# Approximate values from a learned model for real and hypothetical materials

Compound, Symmetry, Case, Method, Remark, Result
C10H12O2S4W, P-1, "paired S-on-O and O-on-S antisites, charge: 0", ML-DFT-r2SCAN, -, formation energy of a close antisite pair 0.7 eV
Hf5TaRu6, Immm, (011) surface, ML-r²SCAN+rVV10, -, surface formation energy 2.9 J/m^2
Zr3Nb4GaCo3Rh, Fmmm, -, ML-DFT-r2SCAN, -, Drude plasma energy ħΩ_p 2.5 eV
Cs2KScF6, Fm-3m, -, ML-DFT-r2SCAN, -, ion-clamped dielectric constant 2.2
Zn3W2O9, R-3c, -, ML-DFT-HSE06, without LO-TO splitting, highest optical phonon frequency at Γ 971 cm⁻¹
1L-Bi2Se3/Pd (111), -, -, ML-r²SCAN+rVV10, -, work of adhesion W_adh for rigid separation 1.6 J/m^2
MoCr5Ir6, P2/m, -, ML-DFT-r2SCAN, -, ΔH_f -0.2 eV atom⁻¹
Y3Zr3MgTe2, P-62m, -, ML-DFT-r2SCAN, -, estimated band gap 0.0 eV
Hf2P7Ir3S9, Pn-3, "neutral Hf vacancy, Hf-rich", ML-DFT-r2SCAN, -, energy of formation 6.0 eV
Ca2Pd4Zr3, Cmce, (150) surface, ML-DFT-r2SCAN, -, WF 3.2 eV
NiIn2Se4, P-3m1, "Se on In's site, in the growth that favours it most", ML-r²SCAN+rVV10 with HSE06 band edges, further charges may be stable, midgap formation energy 0.9 eV
Er4Ni3Si, P1, -, ML-DFT-r2SCAN, -, incompressibility 86 GPa